Properties predicted by machine learning for materials that may not exist

[ML-r2SCAN+rVV10 with HSE06 band edges] monolayer TiS3 on PtTe2 (remark: this method failed a lab check): Schottky barrier Φn = 0.27 eV
[ML-r2SCAN+rVV10 with HSE06 band edges] 1L WSSe (Se side down)/Mo(110) (remark: this method failed a lab check): Schottky barrier Φn = 0.89 eV
[ML-r2SCAN+rVV10 with HSE06 band edges] 1L WSe2/In(001) (remark: this method failed a lab check): Schottky barrier Φn = 0.67 eV
[ML-r2SCAN+rVV10 with HSE06 band edges] 1L GaSe/Au(110) (remark: this method failed a lab check): Schottky barrier Φn = 0.81 eV
[ML-r2SCAN+rVV10 with HSE06 band edges] 1L PtTe2/CuZn(110) (remark: this method failed a lab check): Schottky barrier Φn = 0.75 eV
[ML-r2SCAN+rVV10 with HSE06 band edges] 1L h-BN/As(0001) (remark: this method failed a lab check): Schottky barrier Φn = 3.28 eV
[ML-r2SCAN+rVV10 with HSE06 band edges] 1L MoS2/Sb(0001) (remark: this method failed a lab check): Schottky barrier Φn = 0.21 eV
[ML-r2SCAN+rVV10 with HSE06 band edges] 1L InSe/TiN(110) (remark: this method failed a lab check): Schottky barrier Φn = 0.64 eV
[ML-r2SCAN+rVV10 with HSE06 band edges] 1L α-In2Se3 (octahedral In down)/Ag(111) (remark: this method failed a lab check): Schottky barrier Φn = -0.55 eV
[ML-r2SCAN+rVV10 with HSE06 band edges] 1L HfS2/Bi(01-12) (remark: this method failed a lab check): Schottky barrier Φn = 0.26 eV
[ML-r2SCAN+rVV10 with HSE06 band edges] monolayer WS2 on Ir(111) (remark: this method failed a lab check): Schottky barrier Φn = 0.86 eV
[ML-r2SCAN+rVV10 with HSE06 band edges] monolayer α-In2Se3 (octahedral In down) on NiSi2(111) (remark: this method failed a lab check): Schottky barrier Φn = -0.44 eV
[ML-r2SCAN+rVV10 with HSE06 band edges] 1L HfS2/Ta(111) (remark: this method failed a lab check): Schottky barrier Φn = 0.45 eV
[ML-r2SCAN+rVV10 with HSE06 band edges] 1L ZrSe2/Tl(10-10) (remark: this method failed a lab check): Schottky barrier Φn = 0.21 eV
[ML-r2SCAN+rVV10 with HSE06 band edges] 1L BiOCl/PdTe2 (remark: this method failed a lab check): Schottky barrier Φn = 0.11 eV
[ML-r2SCAN+rVV10 with HSE06 band edges] 1L GeSe/V(110) (remark: this method failed a lab check): Schottky barrier Φn = 1.02 eV